Machine-learning estimates for known or invented materials (not first-principles results)

(11-2) LuLa3O6 surface (space group P2_1/c), from the bulk band edges by ML-hybrid DFT (HSE06) => ionization potential 6.15 eV
InSc3O6 (space group R-3) by ML-DFT (r2SCAN) (remark: without LO-TO splitting) => highest optical phonon frequency at Γ 671 cm-1